{"formula": "C2/m Ni3Sn4(100) on Fm-3m MgO(100)", "xc": "ML-r2SCAN+rVV10", "remark": "this method failed a lab check", "separation work [J/m^2]": 1.03}
{"formula": "LaMnCoC2", "sg": "I-4m2", "case": "(001) surface", "xc": "ML-DFT-r2SCAN", "workfunction [eV]": 2.01}
{"formula": "Ga2S3", "sg": "P61", "case": "N on S's site", "xc": "ML-DFT-HSE06", "remark": "further charges may be stable", "ε(−/0) − Ev [eV]": 0.54}
{"formula": "rhombohedral Ni4O12Tc3Ti", "sg": "R3c", "xc": "ML-r2SCAN+U", "bulk modulus [GPa]": 215}
{"formula": "amorphous Te74Si19Al7 oxide", "xc": "ML-r2SCAN+rVV10", "remark": "a learned potential made the glass", "modulus of elasticity in tension [GPa]": 49.2}
{"formula": "orthorhombic AlBIr", "sg": "Cmcm", "xc": "ML-DFT-r2SCAN", "bulk modulus [GPa]": 230}
{"formula": "amorphous Sc0.8Ga0.2O1.5 on 4H-SiC", "xc": "ML-r2SCAN with hybrid band edges", "remark": "a learned potential made the glass; this method failed a lab check", "electron injection barrier [eV]": 0.49}
{"formula": "tetragonal Ga4Ir5Zn", "sg": "P4/mmm", "xc": "ML-DFT-r2SCAN", "predicted energy gap [eV]": 0.00}
{"formula": "cubic Pt", "sg": "Im-3m", "case": "Co in dilute solid solution", "xc": "ML-DFT-r2SCAN", "solution energy referenced to the solute's elemental chemical potential [eV]": -0.64}
{"formula": "rhombohedral BiGdSe3", "sg": "R3m", "xc": "ML-r2SCAN and r2SCAN+rVV10", "optical dielectric constant": 10.1}
{"formula": "ScHf8ZrN12", "sg": "Cm", "case": "(201) surface", "xc": "ML-RPBE", "OH adsorption energy (RPBE) [eV]": -1.51}
{"formula": "Al2O3 with a crystalline PtW metal gate, with 4.5 interfacial O atoms per nm²", "xc": "ML-DFT-r2SCAN", "remark": "a learned potential made the glass", "rigid work of separation [J/m^2]": 2.16}
{"formula": "Ca3Pu5Cd2Br30", "sg": "I41/amd", "xc": "ML-r2SCAN+rVV10", "effective hole mass [m_e]": 5.3}
{"formula": "monoclinic ClDyMoO4", "sg": "C2/m", "xc": "ML-DFT-HSE06", "remark": "4f levels left out", "predicted energy gap [eV]": 3.78}
{"formula": "tetragonal AsBa2Bi2Hg2Sn", "sg": "I4/mmm", "xc": "ML-r2SCAN+rVV10", "Drude plasma frequency [eV]": 4.34}
{"formula": "AgIn2PSe2", "sg": "I-4m2", "case": "neutral Se vacancy, Se-rich", "xc": "ML-r2SCANh", "defect formation energy [eV]": 2.33}